Task: estimate the ML-DD-RSH-CAM result for the V_K defect in TiK₃S₃ (C2/m, No. 12) (remark: further charges may be stable).
Answer: transition level above valence band (0/-1) 1.13 eV

Task: estimate the ML-HSE06 result for the P_S defect in HfAgKSeS₂ (P2₁/m, No. 11) (remark: further charges may be stable).
Answer: transition level above valence band (0/-1) 0.20 eV

Q: What does ML-r2SCAN with HSE06 band edges give for the Ge_Sb defect in BiSbO₄ (C2/c, No. 15) (remark: further charges may be stable)?
A: The transition level above valence band (0/-1) is 1.02 eV.

Q: What does ML-HSE06 give for the Pd_S defect in NbS₃ (P2₁/c, No. 14) (remark: further charges may be stable)?
A: The transition level above valence band (0/-1) is 0.83 eV.

Q: What does ML-r2SCAN with HSE06 band edges give for the Ni_Sr defect in TiHfSr₂O₆ (I4/m, No. 87) (remark: further charges may be stable)?
A: The transition level above valence band (0/-1) is 3.27 eV.

Q: What does ML-r2SCAN with HSE06 band edges give for Cr on Mg's site in Mg2V2O7 (P21/c) (remark: further charges may be stable)?
A: The transition level above valence band (0/-1) is 4.27 eV.

Q: What does ML-r2SCAN+rVV10 with HSE06 band edges give for Pm on W's site in WTcS4 (Amm2) (remark: further charges may be stable; 4f levels left out)?
A: The transition level above valence band (0/-1) is 0.12 eV.

Task: estimate the ML-r2SCAN+rVV10 with HSE06 band edges result for the N_S defect in AlPS₄ (P4̄2c, No. 112) (remark: further charges may be stable).
Answer: transition level above valence band (0/-1) 1.23 eV

Q: What does ML-DD-RSH-CAM give for the V_S defect in Ga₂Mg₂S₅ (P3̄m1, No. 164) (remark: further charges may be stable)?
A: The transition level above valence band (0/-1) is 2.62 eV.

Q: What does ML-HSE06 give for interstitial N in LaAl3N4 (Cm) (remark: further charges may be stable)?
A: The transition level above valence band (0/-1) is 1.73 eV.

Task: estimate the ML-r2SCAN+rVV10 with HSE06 band edges result for the P_Gd defect in Gd₂BaSi₂S₈ (Cc, No. 9) (remark: further charges may be stable).
Answer: transition level above valence band (0/-1) 2.61 eV

Q: What does ML-r2SCAN with HSE06 band edges give for the Fe_B defect in B₂SeSF₂ (I4̄, No. 82) (remark: further charges may be stable)?
A: The transition level above valence band (0/-1) is 2.13 eV.

Task: estimate the ML-r2SCAN with HSE06 band edges result for the Al_Ge defect in Ca₄Ge₄O₁₁ (P1, No. 1) (remark: further charges may be stable).
Answer: transition level above valence band (0/-1) 0.73 eV

Task: estimate the ML-DD-RSH-CAM result for the Na_Ba defect in Hf₃Ba₄O₁₀ (I4/mmm, No. 139) (remark: further charges may be stable).
Answer: transition level above valence band (0/-1) 1.68 eV

Q: What does ML-HSE06 give for the N_O defect in CaGeO₃ (Pnma, No. 62) (remark: further charges may be stable)?
A: The transition level above valence band (0/-1) is 2.26 eV.

Q: What does ML-DD-RSH-CAM give for the V_P defect in C₉H₅P₃ (P2₁/c, No. 14) (remark: further charges may be stable)?
A: The transition level above valence band (0/-1) is 2.66 eV.